Estimates for ideal, clean interfaces

{"compound": "cubic LaZn(110) deposited on cubic SrMg(100)", "method": "surrogate r²SCAN+rVV10", "work of separation W_sep [J/m²]": 1.49}